None of the values below was calculated or measured; each is a machine-learned estimate of what the named method would yield. Some random noise has been added.

Applied to Cr(110) deposited over F at a coverage of 2/3 ML on LaScO3(100) (orthorhombic perovskite structure) (remark: not checked against measurements), ML-r2SCAN gives the relaxed separation work (lower of the values for leaving the impurity on the film or on the substrate) as 1.01 J/m2.
Within the ML-r2SCAN+rVV10 approximation, the interfacial work of separation (both surfaces relaxed, impurity retained by the one that binds it more strongly) for a film of Sb(0001) on ZnO(10-10) (wurtzite structure) with 1.2e15 Zr atoms per square centimetre at the interface (remark: this method failed a lab check: a work of adhesion's change between two substrates) takes the value 2.02 J/m².
Within the ML-r2SCAN approximation, the separation energy per unit area (after relaxation, impurity kept on the side that minimizes the energy) for the Rh(111)/HfO2(001) (tetragonal zirconia structure) interface after the addition of 1.2e15 F atoms per square centimetre (remark: not checked against measurements) takes the value 0.72 J/m².
With exchange and correlation described by ML-r2SCAN, the separation energy per unit area (after relaxation, impurity kept on the side that minimizes the energy) for a layer of Ag(001) on a substrate of Ta2B(101) (CuAl2 structure) with Cl at 3/4 monolayer coverage sandwiched between them (remark: not checked against measurements) is about 0.50 J/m2.
For an interface holding 11.6 H atoms per square nanometre between Pd(111) and delafossite-type PdCoO2(01-12) (remark: this method has passed no lab check, and failed one on pairs that react), the interfacial work of separation at the ML-r2SCAN+rVV10 level of theory is 1.5 J/m2.
We report the ML-r2SCAN interfacial work of separation for the Sn(100)/Al-ended 211 MAX-type V2AlC(0001) junction incorporating 6.1 atoms/nm² of S (remark: not checked against measurements) as 0.0 J/m².
If you need the film-substrate work of separation (including relaxation, with the impurity remaining on the surface where it is more stable) for Au(001) on rhenium diboride-type ReB2(10-10) with 6.2e14 N atoms per square centimetre trapped beneath the film (remark: this method has passed no lab check, and failed one on pairs that react), ML-r2SCAN+rVV10 gives about 1.9 J/m².
For the relaxed film-substrate work of separation of the TiAl(101)-on-rock salt-type LiCl(110) interface carrying C at a coverage of 0.88 ML (remark: this method failed a lab check: a work of adhesion's change between two substrates), ML-r2SCAN+rVV10 yields 0.7 J/m2.
The ML-r2SCAN functional places the work of separation for the interface between NiAl(110) and Si-ended 312 MAX-type Ti3SiC2(0001) containing 6.7e14 S atoms per square centimetre (remark: not checked against measurements) at 0.8 J/m2.
As for Sr(111) on anti-CdI2-type Ta2C(01-11) with 8.6e14 Cr atoms per square centimetre trapped beneath the film (remark: not checked against measurements), the relaxed work of adhesion with ML-r2SCAN comes out at 1.9 J/m2.
